Estimated by a model fitted to DFT

We ran ML-HSE06 on a single Cr interstitial adjacent to the N_i defect in monoclinic HfO2 and found that its binding energy (positive if they attract) (Cr_i(0) + N_i(-3) → Cr_i–N_i(-3)) is 0.66 eV. When Ga on Al's site next to Sc on Al's site in corundum (Al2O3) is calculated with surrogate HSE06 (remark: shallow levels aren't counted), the ε(0/-2) measured down from the conduction band edge is 0.89 eV. We ran estimated HSE06 on Au on interstitial sites carrying total charge +1 in ZrO2 (tetragonal) and found that its long-range migration barrier is 1.53 eV.